These calculated values have been blurred a little, so none is exact

wurtzite AlN, Ge on Al's site next to Zr on Al's site by approximate HSE06 (remark: the host may rearrange around Ge_Al–Zr_Al(-2)) -> defect-pair binding energy for Ge_Al(-1) + Zr_Al(-1) → Ge_Al–Zr_Al(-2) 1.34 eV